Note: every value here is a machine-learned estimate of the named method's result; none was calculated or measured. Some random noise has been added.

Method: surrogate r2SCAN; property: work of separation (relaxed separated slabs minus the joined interface, per unit area, with the impurity on its preferred side); structure: Ag(111) on Fe2P-type Pd2Si(11-21) with 6.6 atoms/nm² of Si between them (remark: not checked against measurements); value: 1.4 J/m².
The surrogate HSE06 result for the pair binding energy (energy of the isolated neutral defects minus that of the neutral pair) of the nearest-neighbour configuration of the Nb_i defect and the Cl_i defect in rutile SnO2 is 3.67 eV.
The surrogate HSE06 value of the pair binding energy (neutral charge states, negative if unbound) for one W atom in place of a host Zn atom directly beside a single Fe interstitial in zinc-blende ZnS is 2.52 eV.
For reference, the surrogate HSE06 binding energy for substitutional H on the O site adjacent to an extra Ag atom between lattice sites in monoclinic HfO2 (remark: all defects neutral) is 3.1 eV.
Question: For the first-neighbour pair formed by Na at a site normally held by In and H on the O sublattice in InGaZnO4, what is the neutral binding energy (referenced to the two isolated neutral defects, positive if pairing is favoured) in surrogate HSE06? Answer: 1.2 eV.
